Estimates for ideal, clean interfaces

| Crystal | Method | Remark | Work of separation per unit area [J m-2] |
|---|---|---|---|
| hexagonal close-packed Os(10-10)/orthorhombic AlGaN2(010) [wurtzite (10-10)] | ML-predicted r2SCAN+rVV10 | this method failed a lab check: work of separation | 2.86 |